In<sub>0.1875</sub>Al<sub>0.125</sub>Ga<sub>0.6875</sub>As–In<sub>0.625</sub>Ga<sub>0.375</sub>As heterointerface on a (001) GaAs substrate / ML-HSE06 + SOC (remark: this method failed a lab check) / conduction band offset (In<sub>0.625</sub>Ga<sub>0.375</sub>As relative to In<sub>0.1875</sub>Al<sub>0.125</sub>Ga<sub>0.6875</sub>As) -0.41 eV
Cs<sub>16</sub>F<sub>32</sub>Hg<sub>7</sub>Sr (space group P3), (10-10) facet / ML-DFT (r2SCAN) / surface energy per unit area 0.22 J/m^2